Values estimated by a neural network for materials that may not exist (not calculations)

[ML-r2SCAN] Zr2ZnGa in P4/mmm: plasma frequency = 4.2 eV
[ML-r2SCAN+rVV10] Na2BiAsTe4 in P2/m: formation energy = -0.5 eV per atom
[ML-PBEsol] Al3Co2Sc in P4/mmm, #123: phonon-limited resistivity at 300 K = 14 μΩ cm
[an ML model of the study of a defect (r2SCAN+rVV10, against HSE06's band edges)] PtO2 in P-3m1, #164, Cl at the O position (remark: further charges may be stable): defect's formation energy in mid-gap, under the growth that favours it = 2.7 eV